Machine-learning estimates, not calculations

3C-silicon carbide (F-43m), P_Si–Ca_Si complex by ML-estimated HSE (remark: shallow levels aren't counted) => E(-/0) - E_VBM 0.82 eV
HfO2 (Pca21), Ti on Hf's site next to interstitial H by estimated HSE => complex binding energy for neutral pair from neutral constituents (positive = bound) 2.26 eV
tetragonal strontium titanate (I4/mcm), W_Ti–La_Ti complex by surrogate HSE (remark: shallow levels aren't counted) => E(-/0) - E_VBM 3.31 eV
α-quartz silica, H_i–Sc_Si complex by ML-HSE => complex binding energy for neutral pair from neutral constituents (positive = bound) 6.08 eV
silicon (Si), diffusion of the Pd_Si-V_Si complex, 2- charge state by surrogate HSE => migration barrier 1.55 eV
cuprite cuprous oxide, Fe interstitial migration, neutral charge state by ML-r²SCAN => migration barrier 0.32 eV
zinc-blende ZnS, Li interstitial migration, 1+ charge state by estimated r²SCAN => migration barrier 0.57 eV
magnesium oxide (MgO), V_Mg–V_Mg complex by ML-estimated HSE (remark: shallow levels aren't counted) => E(4-/3-) - E_VBM 2.49 eV
ordered ferroelectric Hf0.5Zr0.5O2, P interstitial migration, 3+ charge state by estimated HSE => migration barrier 1.55 eV
zinc-blende Si0.5Ge0.5, F_i–Co_i complex, alloy in an ordered configuration by ML-estimated HSE => complex binding energy for (Co_i-F_i)^{0} from Co_i^{+} + F_i^{-} (positive = bound) 0.62 eV
HfSiO4 (I41/amd), Cu on Si's site next to Si on Hf's site by ML-predicted HSE => complex binding energy for (Cu_Si-Si_Hf)^{3-} from Cu_Si^{3-} + Si_Hf^{0} (positive = bound) 1.02 eV
C (Fd-3m), Si on C's site next to Sn on C's site by ML-estimated HSE (remark: shallow levels aren't counted) => E(0/+) - E_VBM 1.18 eV
cubic GaAs, defect pair of Br incorporated on the As sublattice and C incorporated on the Ga sublattice by ML-HSE => complex binding energy for (Br_As-C_Ga)^{-} from Br_As^{0} + C_Ga^{-} (positive = bound) 1.33 eV
β-gallium oxide (C2/m), Li_i–As_Ga complex by surrogate HSE => complex binding energy for Fermi energy at the conduction band edge (positive = bound) 0.19 eV
monoclinic zirconia, Cu_i–Na_Zr complex by ML-predicted HSE (remark: shallow levels aren't counted) => E(0/+) - E_VBM 1 eV
α-alumina, Ni_i–Sn_Al complex by ML-estimated HSE (remark: shallow levels aren't counted) => E(-/0) - E_VBM 5.71 eV
InGaZnO4 (P2/m), Ge on In's site next to Hf on In's site, an ordered alloy by surrogate HSE => complex binding energy for neutral pair from neutral constituents (positive = bound) -0.2 eV
wurtzite beryllium oxide, Ru interstitial migration, 1+ charge state by ML-r²SCAN => migration barrier 1.35 eV
anatase titanium dioxide (I4_1/amd), Se_O–Ge_Ti complex by ML-HSE (remark: shallow levels aren't counted) => E(0/2+) - E_VBM 1.89 eV
In2O3 (Ia-3), Ta migration by the interstitial mechanism, bixbyite, charge +4 by ML-predicted r²SCAN => migration barrier 1.55 eV
alpha-quartz GeO2 (P3121), La on Ge's site next to Na on Ge's site by ML-HSE (remark: shallow levels aren't counted) => E(3-/2-) - E_VBM 4.02 eV
gallium nitride (GaN), Ti_Ga–C_Ga complex by surrogate HSE => complex binding energy for (C_Ga-Ti_Ga)^{2+} from C_Ga^{+} + Ti_Ga^{+} (positive = bound) 0 eV
rhombohedral LaAlO3 (R-3c), Ca on La's site next to interstitial Li by surrogate HSE (remark: shallow levels aren't counted) => E(+/2+) - E_VBM 0.03 eV
aluminum nitride (AlN), diffusion of the K_Al-V_Al complex, 5- charge state by ML-estimated r²SCAN => migration barrier 2.76 eV
zinc oxide (ZnO), Hf_Zn–C_O complex by ML-predicted HSE (remark: shallow levels aren't counted) => E_CBM - E(2+/4+) 2.49 eV
Cu (Fm-3m), Te migration by the vacancy mechanism, fcc, on Cu's site, paired with a vacancy of Cu by ML-r²SCAN => migration barrier 0.85 eV
zinc telluride (ZnTe), Ge_Zn–Br_Te complex by surrogate HSE => complex binding energy for (Br_Te-Ge_Zn)^{0} from Br_Te^{0} + Ge_Zn^{0} (positive = bound) 0.57 eV
tetragonal tin monoxide, diffusion of the I_O-V_O complex, 3+ charge state by ML-estimated r²SCAN => migration barrier 1.75 eV